## MgBiS$_2$F in P4/nmm
ML-r2SCAN+rVV10 results
theoretical density: 5.47 g/cm3

## Ca2Ag4SiAl3 in P-4m2
ML-r²SCAN results
real part of the dielectric constant at a wavelength of 633 nm: -12.5

## ZrOTe in P2$_1$3
ML-r²SCAN results
k²_max (thickness-shear mode): 1.0 %

## Lu$_4$SnC$_2$S in P$\bar{6}$m2
ML-r²SCAN results
imaginary part of the interband dielectric function at 5 eV: 6.81